BaZnS$_2$ (001) (No. 62) (from the bulk band edges) was studied in ML-HSE06, where its ionization potential equals 6.21 eV. P$_3$RuO$_6$ (No. 148) was studied in ML-r²SCAN, quasi-harmonic to first order, where its mean linear thermal expansion at 300 K by r2SCAN equals 11.3 10⁻⁶/K. Ba$_2$Au$_2$Sn (No. 12) was studied in ML-r2SCAN, where its formation energy equals -0.77 eV/atom. NiPdCuAu (001) (No. 15) was studied in ML-r2SCAN, where its surface energy equals 1.41 J/m2. BaV$_2$(As$_2$O$_7$)$_2$ (No. 2) was studied in ML-r²SCAN+U (remark: without LO-TO splitting), where its highest zone-center phonon equals 956 cm-1. RbScHgTe3 (Cmcm) was studied in ML-r²SCAN+rVV10, where its predicted band gap equals 1.01 eV. V on Sn's site in Er3CuSnS7 (P63) was studied in ML-DD-RSH-CAM (remark: further charges may be stable; 4f levels left out), where its transition level above valence band (+1/0) equals 0.34 eV. Within ML-r2SCAN, FeAs on top of ZnS(001) is found to have an interface energy of 1.35 J/m². LiSnF$_5$ (100) (No. 15) was studied in an ML model of the study of adsorption in HSE06 (starting from r²SCAN+rVV10's structures), where its adsorption energy of O by HSE06 equals 3.97 eV. Within ML-r²SCAN+rVV10, monolayer PbI2 on ZrN(100) is found to have a unrelaxed work of separation of 1.53 J/m². Interstitial Ti ($\mathrm{Ti_{i}}$) in TiSi$_2$O$_6$ (No. 9) was studied in ML-HSE06 (remark: further charges may be stable), where its transition level above valence band (0/-1) equals 5.56 eV. RaBa(O$_2$)$_2$ (No. 11) was studied in ML-r²SCAN+rVV10, where its hole mass equals 2.90 m_e. Within ML-r2SCAN, Zr$_2$Ni$_2$GaSb (001) (No. 122) is found to have a surface energy of 2.00 J/m2. BeSnO$_3$ (0001) (No. 148) was studied in ML-r²SCAN+rVV10, where its ionization potential equals 7.21 eV. Within ML-r2SCAN, WIr$_2$ (No. 11) is found to have a predicted band gap of 0.00 eV. Within ML-HSE06, Gd$_2$Th$_2$O$_7$ (No. 227) (remark: without LO-TO splitting) is found to have a highest zone-center phonon of 648 cm-1.